Estimated by a model fitted to DFT

Crystal & Theory & Remark & Result \\
\hline
TbHg(100)/GeAsSe(001) & ML-predicted r2SCAN+rVV10 & this method failed a lab check: work of separation & ideal work of separation (W$_{sep}$) 2.78 J/m2 \\
Gd$_{2}$BiO$_{2}$(001)/AlSb(100) & ML-predicted r2SCAN+rVV10 & this method failed a lab check: work of separation & ideal work of separation (W$_{sep}$) 2.12 J/m2 \\
Pd(111)/Y-terminated YB$_{2}$(11−21) & ML-predicted r2SCAN+rVV10 & this method has passed no lab check, and failed one on pairs that react & separation work 3.3 J/m2 \\
P6/mmm ThNi2(10-11) on C2/m Nb6C5(110) & ML-predicted r2SCAN+rVV10 & - & ideal work of separation (W$_{sep}$) 3.47 J/m2 \\
Im-3m Ta(110) on C2/c ZnSiO3(100) & ML-predicted r2SCAN+rVV10 & this method failed a lab check: work of separation & ideal work of separation (W$_{sep}$) 2.1 J/m2 \\
Pm-3m LuPd(110) on I41md NbP(101) & ML-predicted r2SCAN+rVV10 & - & ideal work of separation (W$_{sep}$) 3.12 J/m2 \\
SrMg(100)/Ti$_{2}$C(100) & ML-predicted r2SCAN+rVV10 & - & ideal work of separation (W$_{sep}$) 1.94 J/m2 \\
P63/mmc La(0001) on Pnma PdSi(101) & ML-predicted r2SCAN+rVV10 & - & ideal work of separation (W$_{sep}$) 2.83 J/m2 \\
ZrSiS(001)/YCu$_{5}$(0001) & ML-predicted r2SCAN+rVV10 & - & ideal work of separation (W$_{sep}$) 1.83 J/m2 \\
Zr$_{2}$Si(001)/AuZn(100) & ML-predicted r2SCAN+rVV10 & - & ideal work of separation (W$_{sep}$) 3.56 J/m2 \\
MnSb(10-10)/Co$_{2}$Si(001) & ML-predicted r2SCAN+rVV10 & - & ideal work of separation (W$_{sep}$) 2.56 J/m2 \\
ZrTe$_{2}$(0001)/MnAs(10-11) & ML-predicted r2SCAN+rVV10 & - & ideal work of separation (W$_{sep}$) 0.66 J/m2 \\
LaRh$_{2}$(111)/ScPd$_{3}$(111) & ML-predicted r2SCAN+rVV10 & - & ideal work of separation (W$_{sep}$) 3.04 J/m2 \\
TiAlN$_{2}$(001) [rock salt (100)]/YPt$_{3}$(100) & ML-predicted r2SCAN+rVV10 & - & ideal work of separation (W$_{sep}$) 3.94 J/m2 \\
F-43m BeSe(111)A on P-3m1 Er2O2Se(0001) & ML-predicted r2SCAN+rVV10 & - & ideal work of separation (W$_{sep}$) 1.57 J/m2 \\
Ti$_{5}$Si$_{3}$(10-10)/Pt$_{2}$B(0001) & ML-predicted r2SCAN+rVV10 & - & ideal work of separation (W$_{sep}$) 4.76 J/m2 \\